To the reader: each result here is what a machine-learned model estimates the named functional would give, not a calculation or measurement. Some random noise has been added.

The ML-predicted HSE06 pairing energy (isolated neutral defects minus neutral pair, positive if bound) for the Y-on-Ge substitution immediately neighbouring substitutional Sr on the Ge site in germanium is about 2.4 eV.
The interfacial work of separation obtained with ML-predicted r2SCAN+rVV10 for the Au(001)/NiGe(011) (MnP structure) interface after the addition of H at 5.6 atoms per nm² (remark: this method has passed no lab check, and failed one on pairs that react) is about 1.70 J/m2.
The table lists the ML-predicted r2SCAN+rVV10 work of separation for a film of Sn(100) on rock salt-type NbN(001) with 1.2e15 atoms/cm² of H at the interface (remark: this method has passed no lab check, and failed one on pairs that react) as 0.85 J/m2.
The ML-predicted HSE06 data give the association energy (energy released on pairing, with all species neutral) for F at a site normally held by O in the first coordination shell of substitutional Br on the O site in GeO2 (P3121) as 0.74 eV.
With ML-predicted r2SCAN+rVV10, the work of adhesion (energy per area to part the interface into relaxed surfaces, leaving the impurity where the energy is lower) for the Mo(110)/SrO-ended cubic perovskite-type SrTiO3(001) interface after the addition of 4.9 atoms of Mn per square nanometre (remark: this method failed a lab check: a work of adhesion's change between two substrates) is 2.0 J/m2.
Question: For Ir(001)/Na2O(111) (antifluorite structure) with 6.7e14 atoms/cm² of C between film and substrate (remark: this method failed a lab check: a work of adhesion's change between two substrates), what is the work of separation after relaxation in ML-predicted r2SCAN+rVV10? Answer: 1.5 J/m2.
Modelling As at a site normally held by Ge at an interface site in the ZrGe/Ge(111) stack (remark: an idealized interface) with ML-predicted r2SCAN, one finds that the dopant segregation energy (positive if the dopant prefers the semiconductor interior to every interface site) is about -1.5 eV.
